# A fitted model's guesses for known or invented materials (not simulated directly)

At the ML model of a dielectric-dependent hybrid with spin–orbit coupling level, SrTiO3/Y0.5Bi0.5Al0.25Sc0.75O3 on BiGa0.75Sc0.25O3(001) (remark: this method failed a lab check) shows an electron barrier from the first layer into the second of 1.42 eV. At the ML model of a dielectric-dependent hybrid with spin–orbit coupling level, KNbO3/NaNb0.75Sb0.25O3 on AgNbO3(001) (remark: this method failed a lab check) shows an electron barrier from the first layer into the second of 0.47 eV. According to an ML model of a dielectric-dependent hybrid with spin–orbit coupling, the PbTi$_{0.25}$Hf$_{0.75}$O$_3$/Ca$_{0.5}$Ba$_{0.5}$HfO$_3$ heterojunction, (001) orientation, at the in-plane lattice constant of SrTiO$_3$ (remark: this method failed a lab check) has an electron barrier from the first layer into the second of 1.59 eV. According to an ML model of a dielectric-dependent hybrid with spin–orbit coupling, β-Al1.25Ga0.75O3/β-Al0.75Ga1.25O3 on β-Ga2O3(−201) (remark: this method failed a lab check) has an electron barrier from the first layer into the second of -0.45 eV. At the ML model of a dielectric-dependent hybrid with spin–orbit coupling level, the NaTaO$_3$/Pb$_{0.5}$Ba$_{0.5}$TiO$_3$ heterojunction, (001) orientation, at the in-plane lattice constant of BiAlO$_3$ (remark: this method failed a lab check) shows an electron barrier from the first layer into the second of -0.57 eV. At the ML model of a dielectric-dependent hybrid with spin–orbit coupling level, the β-Ga$_{1.75}$In$_{0.25}$O$_3$/β-In$_{0.5}$Al$_{0.5}$GaO$_3$ heterojunction, ($\bar{2}$01) orientation, at the in-plane lattice constant of β-Al$_{0.25}$Ga$_{1.75}$O$_3$ (remark: this method failed a lab check) shows an electron barrier from the first layer into the second of 0.13 eV. According to an ML model of a dielectric-dependent hybrid with spin–orbit coupling, the BaSnO$_3$/CaTiO$_3$ heterojunction, (001) orientation, at the in-plane lattice constant of KTaO$_3$ (remark: this method failed a lab check) has an electron barrier from the first layer into the second of 0.70 eV. According to an ML model of a dielectric-dependent hybrid with spin–orbit coupling, β-Al0.25In0.5Ga1.25O3/β-Ga2O3 on β-Al0.75In0.5Ga0.75O3(001) (remark: this method failed a lab check) has an electron barrier from the first layer into the second of 0.09 eV. According to an ML model of a dielectric-dependent hybrid with spin–orbit coupling, the LaGaO$_3$/CaSnO$_3$ heterojunction, (001) orientation, at the in-plane lattice constant of NdScO$_3$ (remark: this method failed a lab check) has an electron barrier from the first layer into the second of -1.46 eV. According to an ML model of a dielectric-dependent hybrid with spin–orbit coupling, β-Al1.25In0.5Ga0.25O3/β-Al1.5Ga0.5O3 on β-Al0.25In0.5Ga1.25O3(010) (remark: this method failed a lab check) has an electron barrier from the first layer into the second of 0.85 eV. At the ML model of a dielectric-dependent hybrid with spin–orbit coupling level, Ba0.5Sr0.5Zr0.75Hf0.25O3/SrZrO3 on Ba0.5Sr0.5Zr0.75Hf0.25O3(001) (remark: this method failed a lab check) shows an electron barrier from the first layer into the second of 0.21 eV. At the ML model of a dielectric-dependent hybrid with spin–orbit coupling level, the LaGaO$_3$/CaHfO$_3$ heterojunction, (001) orientation, at the in-plane lattice constant of SrTiO$_3$ (remark: this method failed a lab check) shows an electron barrier from the first layer into the second of 0.69 eV.